| Formula | Symmetry | Functional | Interband ε2 (5 eV) |
|---|---|---|---|
| Pt2Os6Al6Ba5 | P4mm | ML-r2SCAN | 6.23 |
| Sc2Gd3 | C2/m | ML-r2SCAN | 4.58 |
| Sc5AgIn4 | P-4m2 | ML-r2SCAN | 9.7 |
| AuPt3Ti4 | R-3m | ML-r2SCAN | 11.9 |
| ZnCuSn4 | I422 | ML-r2SCAN | 3.44 |
| Cu5PdBaP2 | P4/mmm | ML-r2SCAN | 6.03 |
| TaZnRhZr | F-43m | ML-r2SCAN | 12.4 |
| Ag3Ca | P6_3/mmc | ML-r2SCAN | 4.37 |